Compound & Symmetry & Functional & γ$_{surf}$ [J m⁻²] \\
\hline
Ba$_{4}$InI$_{3}$ (100) surface & Pm-3m & ML-r2SCAN+rVV10 & 0.36 \\